## O<sub>10</sub>H<sub>6</sub>Cu<sub>2</sub>Zn<sub>4</sub> in No. 15
ML-r2SCAN+rVV10 results
predicted gap slope with log volume: 0.60 eV

## Sr2Si in Pnma, Dy on Sr's site
ML-HSE06 results
remark: further charges may be stable; 4f levels left out
transition level below conduction band (0/-1): 0.01 eV

## Ta<sub>2</sub>NiTe<sub>6</sub> in No. 11
ML-r2SCAN+rVV10 results
lead of parallel spins over the best other order: -3 meV per magnetic atom

## Sn<sub>3</sub>Be<sub>12</sub>Sb in No. 123
ML-r²SCAN results
formation energy with spin-orbit coupling: 0.16 eV/atom

## Al<sub>2</sub>BaTe<sub>2</sub>S<sub>2</sub> in No. 66
ML-r2SCAN+rVV10 results
widest phonon gap: 61 cm-1

## Ag<sub>2</sub>Ba<sub>2</sub>O<sub>5</sub> in No. 33
ML-r2SCAN+U results
gap slope with pressure: 6 meV/GPa

## ZnMnCaP<sub>2</sub> in No. 14, manganese vacancy (V<sub>Mn</sub>), at the defect's most favorable μ limit
ML-r2SCAN with HSE06 band edges results
remark: further charges may be stable
formation energy with Fermi level at valence band top (charge -1): 2.18 eV

## CuGa2PS2 in I-4m2
ML-r²SCAN results
hole polaron binding: 18.2 meV